crystal, symmetry, functional, largest local moment [μB]
CdCoS2, No. 115, ML-DFT-PBEsol, 1.9
La23Ni24O72V, No. 1, ML-r2SCAN+U, 1.5
F18Fe3In2KMg6, No. 2, ML-r2SCAN+U, 3.5
MgNi3O8Zn, No. 166, ML-r2SCANh, 1.2